{"compound": "amorphous ZrO2 with a crystalline PtRu metal gate", "method": "ML-r²SCAN", "remark": "a learned potential made the glass", "work of adhesion W_ad for rigid separation [J/m²]": 1.6}